Machine-learning estimates, not calculations

Compound & Theory & Remark & Result \\
\hline
I4/mmm TaNi$_2$(112)/Pm$\bar{3}$n V$_3$Sb(100) stack & estimated r2SCAN+rVV10 & - & work per unit area to separate the interface into two free surfaces 4.25 J m-2 \\
Pm$\bar{3}$m ErMg(100)/Fd$\bar{3}$m Ge(100) stack & estimated r2SCAN+rVV10 & this method failed a lab check: work of separation & work per unit area to separate the interface into two free surfaces 2.72 J m-2 \\
C2/m CuAl(10-1) on Fm-3m Al(100) & estimated r2SCAN+rVV10 & - & work per unit area to separate the interface into two free surfaces 2.15 J m-2 \\
Pnma PtSi(101)/I4/mcm TiSb$_2$(101) stack & estimated r2SCAN+rVV10 & - & work per unit area to separate the interface into two free surfaces 1.97 J m-2 \\
Tl(0001) on top of Ti-ended CaTiO$_3$(010) (orthorhombic perovskite structure) & estimated r2SCAN+rVV10 & this method failed a lab check: a work of adhesion's change between two substrates & reversible work per unit area to separate the interface into two free surfaces 0.58 J m-2 \\
P4$_2$/mnm IrO$_2$(110)/Pa$\bar{3}$ MgTe$_2$(100) stack & estimated r2SCAN+rVV10 & this method failed a lab check: work of separation & work per unit area to separate the interface into two free surfaces 1.33 J m-2 \\
P$\bar{1}$ Fe$_3$Al$_2$Si$_3$(001)/Pnma SnSe(100) stack & estimated r2SCAN+rVV10 & - & work per unit area to separate the interface into two free surfaces 1.59 J m-2 \\
Fd-3m LiZn(111) on Cmcm TaB(010) & estimated r2SCAN+rVV10 & - & work per unit area to separate the interface into two free surfaces 2.91 J m-2 \\
Im$\bar{3}$m Li(110)/P$\bar{6}$m2 LiPd(0001) stack & estimated r2SCAN+rVV10 & - & work per unit area to separate the interface into two free surfaces 2.54 J m-2 \\
Pm$\bar{3}$m Ni$_3$Si(111)/P4$_2$/mnm TaO$_2$(100) stack & estimated r2SCAN+rVV10 & - & work per unit area to separate the interface into two free surfaces 1.69 J m-2 \\
C2/c ZnSiO$_3$(110)/I$\bar{4}$2d ZnCN$_2$(110) stack & estimated r2SCAN+rVV10 & - & work per unit area to separate the interface into two free surfaces 0.85 J m-2 \\
P2$_1$3 RhSi(100)/P$\bar{4}$m2 InGaSb$_2$(001) [zincblende (100)] stack & estimated r2SCAN+rVV10 & this method failed a lab check: work of separation & work per unit area to separate the interface into two free surfaces 1.68 J m-2 \\
Fm-3m Rh2P(111) on P-3m1 Pr2O2S(0001) & estimated r2SCAN+rVV10 & this method failed a lab check: work of separation & work per unit area to separate the interface into two free surfaces 1.62 J m-2 \\
I4/mmm SrGa4(101) on Cmcm Nb2B3(010) & estimated r2SCAN+rVV10 & - & work per unit area to separate the interface into two free surfaces 3.08 J m-2 \\
Fd$\bar{3}$m LiGa(100)/I4/mmm BaO$_2$(001) stack & estimated r2SCAN+rVV10 & this method failed a lab check: work of separation & work per unit area to separate the interface into two free surfaces 1.49 J m-2 \\
Pm$\bar{3}$m YAg(110)/R$\bar{3}$m Sb$_2$Te$_3$(0001) stack & estimated r2SCAN+rVV10 & this method failed a lab check: work of separation & work per unit area to separate the interface into two free surfaces 1.48 J m-2 \\